ML estimates for materials that may not exist.

Formula; Symmetry; Case; Method; Remark; Result
non-crystalline HfO2-Al2O3-B2O3-P2O5 (molar ratio 63:17.1:11:8.9); -; -; ML-r2SCAN with HSE06's shift; "a learned potential made the glass; this method failed a lab check"; estimated Tauc gap 5.90 eV
Ag3NSeO3; R3c, #161; C on the N site; ML-r2SCAN with HSE06 band edges; further charges may be stable; acceptor ionization energy (0/1−) 1.26 eV
ZrCr3B6Ir2; Cm; -; ML-r²SCAN; -; estimated energy band gap 0.00 eV
Cs4KVMoO4F8; Pmm2, #25; (001) surface; ML-r²SCAN; -; surface energy 0.19 J/m^2